Approximate values: calculated results with some random noise added.

The approximate LDA (VASP, on a learned potential's structure) result for the segregation energy per defect of a Σ13(510) Mo grain boundary with S at interstitial site 1 is -2.66 eV.
Question: For diffusion of the N_Se-Va_Se complex in tungsten(IV) selenide (#194, bulk 2H, singly negative), what is the migration barrier (within the (0 0 1) plane) in approximate r²SCAN? Answer: about 2.3 eV.
In the case of the GaAs/Ge(110) heterojunction with Se replacing an interfacial Ge atom (1.46×10¹⁴ cm⁻²), the segregation energy (from the interior of Ge) from approximate HSE06 is about -0.48 eV.
For a system consisting of 1L-MoSTe/1L-Mo0.75W0.25S2 (remark: this method failed a lab check: barrier for holes), the approximate r2SCAN+rVV10 with HSE06 band edges hole barrier from the lower sheet into the upper is about -1.2 eV.
For P in place of As at the interface of Al0.5Ga0.5As on GaAs(001) (0.78×10¹⁴ per cm²), the shift of the band offsets (Al0.5Ga0.5As less GaAs) expected from approximate r²SCAN is 0.0 eV.
The approximate HSE06 prediction for the binding energy (positive if they attract) (between neutral defects) of interstitial H next to interstitial O in HfZrO4 (Pc, an ordered alloy) is 2.81 eV.
The approximate HSE06+SOC functional places the electron barrier from the first layer into the second for a GaN/AlGaN (Al content 37.5%) heterostructure, coherently strained to (10−10)-oriented GaN at 0.6 eV.
Our approximate HSE06 estimate of the migration barrier (in all three dimensions) for calcium hopping between interstitial positions in scandium sesquioxide (#206, bixbyite, doubly positive) is about 2.26 eV.
We consider a Cr(110) contact to ML MoSe2, for which the approximate r2SCAN+rVV10 unrelaxed work of separation is about 1.7 J/m².
The approximate r2SCAN+rVV10 with HSE06 band edges result for the hole barrier of a TiTe2 contact to ML GaTe (remark: this method failed a lab check: a barrier's change between two contacts, against spectra) is 0.1 eV.
Q: What is the approximate HSE06 transition level above valence band (0/-2) for hydrogen at an interstitial site complexed with a substitutional beryllium impurity at the aluminum site in wurtzite aluminium nitride? A: 4.27 eV.
In the case of Y on Ca's site next to interstitial F in CaF2 (Fm-3m), the binding energy (positive if they attract) (between neutral defects) from approximate HSE06 is 7.29 eV.
Estimated hole barrier from the first layer into the second for an AlGaSb (Al content 87.5%)/In0.1875Al0.0625Ga0.75Sb heterostructure, coherently strained to (110)-oriented Al0.1875Ga0.8125Sb (approximate HSE06+SOC): -0.5 eV.
The approximate r²SCAN data give the energy relative to the main interface site (in place of As, in the first atomic layer of In0.5Al0.5As) for Bi in place of As or P at the interface of In0.5Al0.5As on InP(001) (1.43×10¹⁴ per cm²) as about 0.1 eV.
The transition level above valence band (0/-1) obtained with approximate r²SCAN for a vacant zirconium site complexed with a substitutional tantalum impurity at the hafnium site in ordered Hf0.5Zr0.5O2 (#7, long-range-ordered alloy) (remark: the host may rearrange around Ta_Hf–v_Zr(0); Ta_Hf–v_Zr can rearrange into a lower defect) is 0.83 eV.
